Estimates, from a fitted model

Columns: ML-estimated Debye temperature θ_D [K]; ML-estimated incompressibility [GPa]; ML-estimated Young modulus [GPa]; ML-estimated enthalpy of formation from the elements [eV/atom]; ML-estimated atomic volume [Å³]
manganese rhenium gold carbide MnRe2AuC: 290, 240, 266, 0.00, 13.30
calcium strontium antimonide Ca0.9Sr0.1Sb2: 220, 36, 54, -0.67, 29.1
lanthanum zinc gallium carbide LaZn2Ga2C: 350, 90, 145, -0.39, 17.41
intermetallic SrAl9Ni2: 440, 80, 126, -0.36, 17.80
intermetallic YBi3Rh (Cmmm, #65): 160, 75, 66, -0.55, 25.6
lanthanum copper nickel antimonide LaCu0.98Ni0.02Sb2: 230, 73, 77, -0.80, 24.6
CePd2O1.5Ge0.5: 270, 130, 122, -1.85, 15.39
Na1.59Al0.98Si0.41Ca0.014: 350, 33, 42.4, -0.14, 24.1